1. amorphous Cr69Si24Hf7 oxide: ML-r2SCAN with HSE06's shift (remark: a learned potential made the glass; this method failed a lab check) predicted Tauc gap 3.90 eV
2. Cd(10-10)–ML PtSe2 interface: ML-r2SCAN+rVV10 with HSE06 band edges (remark: this method failed a lab check) electron barrier 0.68 eV
3. ordered GaSb0.75As0.25 [P-43m], O substitutional on As (O_As): ML-r2SCAN+rVV10 with HSE06 band edges (remark: further charges may be stable) transition level above valence band (+1/0) 0.29 eV
4. Rh4Ga3Sb [I4/mmm], (100) surface: ML-r2SCAN surface energy 0.88 J/m²
5. Lu3Ru4Mn4 [I-43m]: ML-r2SCAN plasma frequency 1.73 eV
6. AgMg2AlO4 [I-42m], (2 1 1)-oriented surface: ML-r2SCAN surface energy 1.53 J/m²
7. W2As3 [C2/m]: ML-r2SCAN mean linear thermal expansion at 300 K 7.0 ppm/K
8. RhF3(01-12)/Bi2O2Se(101): ML-r2SCAN+rVV10 with HSE06 band edges valence offset (film less substrate) -1.44 eV
9. Nb2Te4O13 [Pc]: ML-r2SCAN formation energy -1.72 eV per atom
10. amorphous C53Si16N21Ti10 (density 3.048 g/cm³): ML-r2SCAN+rVV10 (remark: a learned potential made the glass) formation energy -0.07 eV/atom
11. YCo [Pm-3m], (2 2 1)-oriented surface: ML-r2SCAN work function 3.17 eV
12. Tl3Ce2USe6 [C2/m]: ML-HSEsol (remark: without LO-TO splitting) highest zone-center phonon 173 cm⁻¹
13. amorphous Ta oxynitride with 35% N: ML-r2SCAN with HSE06's shift (remark: a learned potential made the glass; this method failed a lab check) predicted Tauc gap 3.37 eV
14. amorphous Hf0.75Zr0.25O1.381N0.413: ML-r2SCAN+rVV10 (remark: a learned potential made the glass) Young's modulus 157 GPa
15. Hf3Rh5 on a CdSe(10-10) substrate: ML-r2SCAN interface energy 0.68 J/m²
16. C18H15Cl2NO3 [P-1], (0 1 0)-oriented surface, from the bulk band edges: ML-r2SCAN ionization energy 5.36 eV